Surrogate-model predictions

Task: estimate the ML-predicted r²SCAN+rVV10 result for Pm-3m YAg(110) on P42/nmc HfO2(101) (remark: this method failed a lab check: work of separation).
Answer: work of interfacial separation 1.56 J/m2

Q: What does ML-predicted r²SCAN+rVV10 give for the Ti2GaN(0001) [P63/mmc]/Pd16S7(110) [I-43m] interface?
A: The work of interfacial separation is 4.74 J/m2.

Task: estimate the ML-predicted r²SCAN+rVV10 result for the Co(0001) [P63/mmc]/KCl(100) [Fm-3m] interface (remark: this method failed a lab check: work of separation).
Answer: work of interfacial separation 0.43 J/m2

Task: estimate the ML-predicted r²SCAN+rVV10 result for the ThNi2(10-11) [P6/mmm]/Al(100) [Fm-3m] interface.
Answer: work of interfacial separation 3.01 J/m2

Task: estimate the ML-predicted r²SCAN+rVV10 result for the Hf2Ge(112) [I4/mcm]/BeSe(110) [F-43m] interface (remark: this method failed a lab check: work of separation).
Answer: work of interfacial separation 1.47 J/m2

Task: estimate the ML-predicted r²SCAN+rVV10 result for the Pd7Se2(10-1) [P21/c]/NiSi3P4(100) [I-42m] interface (remark: this method failed a lab check: work of separation).
Answer: work of interfacial separation 2.71 J/m2

Q: What does ML-predicted r²SCAN+rVV10 give for the Y5Ge3(10-10) [P63/mcm]/CuAl2(110) [I4/mcm] interface?
A: The work of interfacial separation is 2.4 J/m2.

Task: estimate the ML-predicted r²SCAN+rVV10 result for the Ag(111) [Fm-3m]/CoGa(110) [Pm-3m] interface.
Answer: work of interfacial separation 2.34 J/m2

Q: What does ML-predicted r²SCAN+rVV10 give for Ta(110) on Sc-ended ScB2(11−21) (aluminium diboride structure) (remark: this method has passed no lab check, and failed one on pairs that react)?
A: The work of separation (WoS) is 2.7 J/m2.

Task: estimate the ML-predicted r²SCAN+rVV10 result for Al(111)/Si-terminated V3Si(111) (remark: this method has passed no lab check, and failed one on pairs that react).
Answer: work of separation (WoS) 2.83 J/m2

Q: What does ML-predicted r²SCAN+rVV10 give for the ErMg(100) [Pm-3m]/Ni3Se2(10-11) [R32] interface?
A: The work of interfacial separation is 3.02 J/m2.

Q: What does ML-predicted r²SCAN+rVV10 give for the MoB2(10-14) [R-3m]/Pr2O2S(01-11) [P-3m1] interface (remark: this method failed a lab check: work of separation)?
A: The work of interfacial separation is 1.31 J/m2.

Task: estimate the ML-predicted r²SCAN+rVV10 result for the Co(110) [Fm-3m]/Ag(110) [Fm-3m] interface.
Answer: work of interfacial separation 2.43 J/m2

Task: estimate the ML-predicted r²SCAN+rVV10 result for the Cu2CdSiSe4(010) [Pmn21]/RuSi(100) [P213] interface.
Answer: work of interfacial separation 1.25 J/m2

Task: estimate the ML-predicted r²SCAN+rVV10 result for the Y2C3(100) [I-43d]/ErAs(100) [Fm-3m] interface.
Answer: work of interfacial separation 1.52 J/m2

Task: estimate the ML-predicted r²SCAN+rVV10 result for the Ba3P4(010) [Fdd2]/BaTiO3(010) [Amm2] interface.
Answer: work of interfacial separation 1.07 J/m2

Task: estimate the ML-predicted r²SCAN+rVV10 result for the PbTi3O7(100) [P21/m]/BaF2(111) [Fm-3m] interface.
Answer: work of interfacial separation 0.54 J/m2

Task: estimate the ML-predicted r²SCAN+rVV10 result for the Gd2BiO2(001) [I4/mmm]/YMg(111) [Pm-3m] interface.
Answer: work of interfacial separation 2.68 J/m2

Task: estimate the ML-predicted r²SCAN+rVV10 result for the KNdS2(10-14) [R-3m]/AlInP2(100) [P-4m2] [zincblende (110)] interface.
Answer: work of interfacial separation 0.64 J/m2

Q: What does ML-predicted r²SCAN+rVV10 give for the TiSi2(111) [Fddd]/YSb(100) [Fm-3m] interface?
A: The work of interfacial separation is 1.05 J/m2.

Q: What does ML-predicted r²SCAN+rVV10 give for the TiGe2(001) [Fddd]/GaN(110) [F-43m] interface (remark: this method failed a lab check: work of separation)?
A: The work of interfacial separation is 2.22 J/m2.

Task: estimate the ML-predicted r²SCAN+rVV10 result for the Ru(0001) [P63/mmc]/Hf2Si(001) [I4/mcm] interface.
Answer: work of interfacial separation 5.11 J/m2

Task: estimate the ML-predicted r²SCAN+rVV10 result for the Pb(100) [Fm-3m]/Fe(111) [Im-3m] interface.
Answer: work of interfacial separation 2.38 J/m2

Q: What does ML-predicted r²SCAN+rVV10 give for Pm-3m TmIn3(100) on F-43m BAs(110) (remark: this method failed a lab check: work of separation)?
A: The work of interfacial separation is 1.64 J/m2.

Task: estimate the ML-predicted r²SCAN+rVV10 result for the BiTaO4(010) [Pnna]/MgAl2C2(0001) [P-3m1] interface.
Answer: work of interfacial separation 1.07 J/m2

Task: estimate the ML-predicted r²SCAN+rVV10 result for R32 Ni3Se2(10-11) on R-3m B13C2(01-15).
Answer: work of interfacial separation 2.05 J/m2

Q: What does ML-predicted r²SCAN+rVV10 give for the W(100) [Pm-3n]/Na(110) [Im-3m] interface?
A: The work of interfacial separation is 1.66 J/m2.

Task: estimate the ML-predicted r²SCAN+rVV10 result for the Ca2PI(10-14) [R-3m]/AlAs(110) [F-43m] interface.
Answer: work of interfacial separation 0.58 J/m2

Task: estimate the ML-predicted r²SCAN+rVV10 result for the Ba2ZnAs2(110) [Ibam]/Ca2Si(001) [Pnma] interface.
Answer: work of interfacial separation 0.94 J/m2

Task: estimate the ML-predicted r²SCAN+rVV10 result for the CuSe2(010) [Pnnm]/Sb(0001) [R-3m] interface.
Answer: work of interfacial separation 0.41 J/m2

Q: What does ML-predicted r²SCAN+rVV10 give for P42/mmc PtS(101) on R-3 BiI3(01-12)?
A: The work of interfacial separation is 0.63 J/m2.

Q: What does ML-predicted r²SCAN+rVV10 give for the PtSn(10-10) [P63/mmc]/YPt3(100) [Pm-3m] interface?
A: The work of interfacial separation is 2.85 J/m2.